Estimated by a model fitted to DFT

Crystal  Theory  Remark  W_sep [J m-2]
cubic Ca3SnO (100)/cubic ErAuSn (110) interface  surrogate r2SCAN+rVV10  -  1.3
Pm-3m BaMoO3(110) on Cc Ga2Se3(010)  surrogate r2SCAN+rVV10  this method failed a lab check: work of separation  1.1